Estimates, from a fitted model

# ML-estimated band gap [eV]; ML-estimated thermal conductivity k [W/(m K)]; ML-estimated Debye temperature Θ_D [K]; ML-estimated formation enthalpy [eV/atom]; ML-estimated melting temperature [K]
Tl₂B₂S₇ (C2/c) is 2.4 1.1 180 -0.36 699
Y₂Zr₂O₇ is 4.8 2.2 580 -3.84 2538
CdBiS₂I is 1.7 0.58 170 -0.54 1004
GaSi₃AgTe₈ is 1.0 0.78 180 -0.24 873
Ba₃N₀.₉₄O₀.₀₃₂Pt₀.₀₀₈Bi is 0.8 0.9 150 -1.01 1331
Ge₀.₆Sn₀.₄Gd₂Te₄ is 0.62 0.57 190 -1.16 1343
Cs2NaHo0.6Dy0.4Cl6 is 7.0 0.66 190 -2.49 1059
BrOY is 5.8 3.9 260 -3.31 1657
GdAlS3 is 3.0 1.3 320 -1.85 1528
KAg2TeS6 is 2.0 0.53 180 -0.31 723
K₀.₄Rb₀.₄Fe₁.₆Se₂ is 0.72 1.5 180 -0.73 1111
HfAg₂P₆Se₁₂ is 1.6 1.3 180 -0.30 837
In₀.₉₈Ga₀.₀₂N is 0.9 55 390 -0.10 1636
Ba₂AsBiSe₅ is 1.2 0.49 190 -1.17 1183
GaAs₀.₉₅Sb₀.₀₅ is 1.2 19 340 -0.39 1372
K₃TaSe₂O₂ is 3.2 1.0 180 -1.91 1020
GdO₂ is 5.0 5.3 400 -3.28 2426
LuY(CrO₃)₂ is 3.0 3.3 540 -3.18 2574
NaAlP₂O₆ is 7.5 3.9 610 -2.74 1228
AlAs₀.₁Sb₀.₉ is 1.6 20 300 -0.29 1280
Ga₁.₃₉Fe₀.₆₁O₃ is 2.7 7.8 590 -2.06 1740
PbTe₀.₅Se₀.₃₅S₀.₁₄₈₅O₀.₀₀₁₅ is 0.32 1.0 170 -0.42 1166
BiB6 (R-3m) is 1.9 32 640 -0.01 2016
Gd₂Ag₆W₃S₃O₁₂ is 2.3 0.77 230 -1.73 1250
HgBiBrO2 is 2.6 0.8 160 -0.96 940
SeAs2O6 is 3.9 5.2 390 -1.16 903
Li₆Dy₂NiSb₂S₁₀ is 1.5 1.0 310 -1.32 1155
CdS₀.₉₄Se₀.₀₆ is 2.3 6.9 210 -0.78 1604
K₂TiI₂Br₄ is 1.3 0.51 130 -1.52 725
Zn₀.₉₂Cu₀.₀₈O is 3.0 13 410 -1.72 1880
LaCu3Se3 is 1.1 0.9 240 -0.93 1388
Cd0.75Hg2.25K2S8Sn2 is 2.4 0.57 170 -0.69 910